Approximate values: calculated results with some random noise added.

Here the metastable (+/0) defect level below the bottom of the conduction band for a hydrogen–hydrogen defect pair (H_i–H_i) in h-BN (P6_3/mmc) is given by approximate HSE as about 5.2 eV.
Approximate HSE puts the metastable (0/−) defect level below the bottom of the conduction band for a silicon–hydrogen defect pair (Si_Hf–H_i) in ordered Hf0.5Zr0.5O2 (Pc, ordered alloy phase) at 2.84 eV.
For the metastable (0/−) defect level below the bottom of the conduction band for In on Zn's site next to a vacancy of Se in zinc-blende ZnSe (F-43m), the approximate HSE value is 0.92 eV.
Approximate HSE predicts the metastable (2+/+) defect level below the bottom of the conduction band for N on O's site next to N on O's site in hexagonal La2O3 (P-3m1) (remark: a level of N_O–N_O may be missing) to be 1.70 eV.
Entry for Si on Hf's site next to a vacancy of Hf in HfZrO4 (Pc, an ordered alloy) (remark: Si_Hf–v_Hf(-4) may not be converged): approximate HSE metastable (3−/4−) defect level below the bottom of the conduction band = 3.8 eV.
Next is a carbon–lutetium defect pair (C_O–Lu_Hf) in monoclinic HfO2, where approximate HSE puts the metastable (4+/3+) defect level below the bottom of the conduction band at 3.88 eV.
With exchange and correlation described by approximate HSE, the metastable (2−/3−) defect level below the bottom of the conduction band for a hafnium–vacancy defect pair (Hf_Ge–Vac_Ge) in α-quartz GeO2 (remark: Hf_Ge–v_Ge(-2) can rearrange into a lower defect) is 0.5 eV.
